Estimates, from a fitted model

For each compound: ML-estimated formation energy [eV/atom]; ML-estimated volume per atom [Å³]
CsK$_{9}$PaGa$_{3}$F$_{24}$ -3.25 16.90
NbPo -0.15 24.1
Th$_{7}$Ti$_{3}$ -0.11 27.8
U$_{2}$SiLi$_{4}$O$_{10}$ -3.00 11.85
Y$_{2.9}$Th$_{0.1}$Fe$_{5}$O$_{12}$ -2.60 11.90
U0.75Pu0.25O2 -3.72 13.71
U$_{5}$Sn$_{4}$ -0.32 26.0
cubic Cs$_{2}$NaPuO$_{6}$ (Fm$\bar{3}$m) -2.09 17.86
Mg2PoCl6 -1.56 25.8
U$_{0.5}$In$_{2.5}$N$_{6}$ -0.01 12.15
Th$_{3}$Tl$_{9}$PaF$_{26}$ -3.12 17.81
PuGeO$_{4}$ -2.75 12.73
Nd$_{2}$Th$_{4}$B$_{4}$O$_{17}$ -3.57 12.75
U$_{2}$Sn$_{2}$O$_{6}$ -2.83 15.38